Estimates for ideal, clean interfaces

1. Fd3̄m ZrW₂(111) grown on P3̄1m Ta₂N(112̄1̄): surrogate r²SCAN+rVV10 work of separation 5.33 J m-2
2. P4/mbm Nb3B2(111) on F-43m LiAlSi(110): surrogate r²SCAN+rVV10 (remark: this method failed a lab check: work of separation) work of separation 2.84 J m-2
3. P3̄1m BaSb₂O₆(101̄2) grown on Immm CsS(101): surrogate r²SCAN+rVV10 work of separation 0.62 J m-2
4. Ga(010) on Sr-terminated SrHfO₃(101) (orthorhombic perovskite type): surrogate r²SCAN+rVV10 (remark: this method failed a lab check: a work of adhesion's change between two substrates) work of separation 0.91 J m-2
5. Fm3̄m ZrN(100) grown on R3̄m NaRhO₂(0001): surrogate r²SCAN+rVV10 (remark: this method failed a lab check: work of separation) work of separation 0.52 J m-2
6. P4/mbm V₃B₂(201) grown on Fm3̄m NaBr(110): surrogate r²SCAN+rVV10 (remark: this method failed a lab check: work of separation) work of separation 0.9 J m-2
7. Al(111) on RhSi(001) (FeSi type): surrogate r²SCAN+rVV10 (remark: this method has passed no lab check, and failed one on pairs that react) work of separation 2.55 J m-2
8. Pd(111) on Re-terminated ReB₂(0001) (rhenium diboride type): surrogate r²SCAN+rVV10 (remark: this method has passed no lab check, and failed one on pairs that react) work of separation 4.95 J m-2
9. P3₁21 AlPO₄(0001) grown on R3̄c Ga₂O₃(0001): surrogate r²SCAN+rVV10 work of separation 2.23 J m-2
10. F-43m BeTe(111)B on R-3m CdCl2(0001): surrogate r²SCAN+rVV10 work of separation 0.11 J m-2
11. P6₃mc ZnS(0001)A grown on P6₃/m Si₃N₄(0001): surrogate r²SCAN+rVV10 work of separation 1.27 J m-2
12. P6₃/mmc Mg(0001) grown on Immm Sr₂PdO₃(001): surrogate r²SCAN+rVV10 (remark: this method failed a lab check: work of separation) work of separation 0.97 J m-2
13. Fm-3m Pb(111) on Pnma IrSi(010): surrogate r²SCAN+rVV10 work of separation 1.91 J m-2
14. P-421c Pd4Se(110) on P-3m1 Ag2BaS2(0001): surrogate r²SCAN+rVV10 (remark: this method failed a lab check: work of separation) work of separation 1.79 J m-2
15. Pt(111) on Ca-terminated CaSnO₃(010) (orthorhombic perovskite type): surrogate r²SCAN+rVV10 (remark: this method failed a lab check: a work of adhesion's change between two substrates) work of separation 1.24 J m-2
16. Pnnm Zr₂Se(010) grown on Fm3̄m NbC(100): surrogate r²SCAN+rVV10 work of separation 2.46 J m-2
17. Fm-3m Ag(100) on I4/mmm ZrH2(101): surrogate r²SCAN+rVV10 work of separation 1.94 J m-2
18. P3̄m1 Ag₂F(101̄0) grown on Fm3̄m Co₂MnGa(111): surrogate r²SCAN+rVV10 work of separation 2.44 J m-2
19. P6₃/mmc Ti₂AlC(0001) grown on Fm3̄m Rb₂O(111): surrogate r²SCAN+rVV10 (remark: this method failed a lab check: work of separation) work of separation 0.39 J m-2
20. Fm3̄m ThN(111) grown on Pmmn CuTe(001): surrogate r²SCAN+rVV10 work of separation 1.89 J m-2
21. Sb(0001) on HfN(001) (rock salt type): surrogate r²SCAN+rVV10 (remark: this method has passed no lab check, and failed one on pairs that react) work of separation 1.24 J m-2
22. Fm-3m Al(111) on P63/mcm Nb5N6(0001): surrogate r²SCAN+rVV10 work of separation 1.89 J m-2
23. C2/m TiO(201̄) grown on P4₂/mnm V₈N(100): surrogate r²SCAN+rVV10 work of separation 3.62 J m-2
24. P6₃/mmc SrCuAs(0001) grown on P6₃/mmc MoTe₂(0001): surrogate r²SCAN+rVV10 work of separation 0.7 J m-2